Surrogate-model predictions

1. Pnma Fe3C(010) deposited on P-3m1 NiTe2(0001): ML-estimated r2SCAN+rVV10 separation work 2.3 J/m2
2. Cu(111) on Al-ended Ti2AlN(0001) (211 MAX structure): ML-estimated r2SCAN+rVV10 (remark: this method has passed no lab check, and failed one on pairs that react) ideal work of separation (W_sep) 3.3 J/m2
3. Pm-3m HfRu(111) deposited on P6_422 TaSi2(10-11): ML-estimated r2SCAN+rVV10 separation work 5 J/m2
4. Li2SiO3(100)–Pb(001) interface: ML-estimated r2SCAN+rVV10 (remark: this method failed a lab check: a work of adhesion's change between two substrates) ideal work of separation (W_sep) 0.3 J/m2
5. I4/mmm Ba2ZrO4(001) on Cmcm InVO4(001): ML-estimated r2SCAN+rVV10 separation work 1.7 J/m2
6. R3m BaTiO3(11-20) deposited on P2_1/c LaTaO4(100): ML-estimated r2SCAN+rVV10 separation work 1.4 J/m2
7. P6/mmm ThNi2(10-11) deposited on Im-3m Li(100): ML-estimated r2SCAN+rVV10 separation work 1.5 J/m2
8. Pmn2_1 WTe2(001) deposited on Pm-3m BaZrO3(110): ML-estimated r2SCAN+rVV10 (remark: this method failed a lab check: work of separation) separation work 0.3 J/m2
9. Pmmn Cu3Sn(100) deposited on C2/m Ca3V2O8(100): ML-estimated r2SCAN+rVV10 (remark: this method failed a lab check: work of separation) separation work 0.6 J/m2
10. I4/m Ti5Se4(100) deposited on P6/mmm SrPd5(0001): ML-estimated r2SCAN+rVV10 separation work 2 J/m2
11. Fd-3m LiZn(110) deposited on P-31m Ta2N(10-10): ML-estimated r2SCAN+rVV10 separation work 2.8 J/m2
12. Fm-3m TiC(100) deposited on P6_3/mmc Re(0001): ML-estimated r2SCAN+rVV10 separation work 4.2 J/m2
13. P6_3/mmc MoS2(0001) deposited on F-43m CdTe(111)A: ML-estimated r2SCAN+rVV10 separation work 0.3 J/m2
14. Pnnm CaBr2(010) on F-43m AlSb(100): ML-estimated r2SCAN+rVV10 separation work 0.5 J/m2
15. R-3m Ti5Al2C3(0001) deposited on P4/mmm FePt(101): ML-estimated r2SCAN+rVV10 separation work 4.7 J/m2
16. P6_3/mmc Dy(10-10) deposited on Cmcm La3TaO7(001): ML-estimated r2SCAN+rVV10 (remark: this method failed a lab check: work of separation) separation work 2.2 J/m2
17. P6_3/mmc Er(0001) deposited on P6_3mc AlN(0001)A: ML-estimated r2SCAN+rVV10 (remark: this method failed a lab check: work of separation) separation work 3.7 J/m2
18. diamond-structured C(001)–Ni(001) interface: ML-estimated r2SCAN+rVV10 (remark: this method failed its lab check) ideal work of separation (W_sep) 3.7 J/m2
19. I4/mcm Pt3Ge(112) deposited on P6/mmm TiB2(0001): ML-estimated r2SCAN+rVV10 separation work 5.7 J/m2
20. C2/c V2Se9(110) deposited on R-3 CaSnO3(01-12): ML-estimated r2SCAN+rVV10 separation work 0.8 J/m2
21. Cmmm Nb5B6(010) deposited on P6/mmm HfB2(10-11): ML-estimated r2SCAN+rVV10 separation work 4.1 J/m2
22. P-6m2 WC(10-10) deposited on Fd-3m Bi2Ir2O7(100): ML-estimated r2SCAN+rVV10 separation work 1.6 J/m2
23. I4/mmm SrGa4(101) deposited on P6_3/mmc PtSn(10-10): ML-estimated r2SCAN+rVV10 separation work 1.7 J/m2
24. P6_222 NbGe2(0001) deposited on Fm-3m GeTe(110): ML-estimated r2SCAN+rVV10 (remark: this method failed a lab check: work of separation) separation work 1.6 J/m2
25. Cmcm ScGe2(001) deposited on P4/mbm Mo3B2(100): ML-estimated r2SCAN+rVV10 separation work 3.7 J/m2
26. P6/mmm AlB2(0001) deposited on Fm-3m BaF2(111): ML-estimated r2SCAN+rVV10 (remark: this method failed a lab check: work of separation) separation work 0.6 J/m2
27. P4/nmm ZrSiSe(001) deposited on P6_3mc AlN(10-10): ML-estimated r2SCAN+rVV10 (remark: this method failed a lab check: work of separation) separation work 0.5 J/m2
28. Pm-3n Nb3Sn(100) deposited on Fm-3m BaSe(100): ML-estimated r2SCAN+rVV10 (remark: this method failed a lab check: work of separation) separation work 1 J/m2
29. P6/mmm VB2(10-12) deposited on Cmcm SnSe(111): ML-estimated r2SCAN+rVV10 (remark: this method failed a lab check: work of separation) separation work 2.4 J/m2
30. Im-3m Cs(110) deposited on I4/mmm HfH2(112): ML-estimated r2SCAN+rVV10 separation work 0.6 J/m2
31. ScB2(10−11)–Os(0001) interface: ML-estimated r2SCAN+rVV10 (remark: this method has passed no lab check, and failed one on pairs that react) ideal work of separation (W_sep) 4 J/m2
32. Pbcn FeAl3Si2(100) on Pnnm FeSe2(001): ML-estimated r2SCAN+rVV10 (remark: this method failed a lab check: work of separation) separation work 1.9 J/m2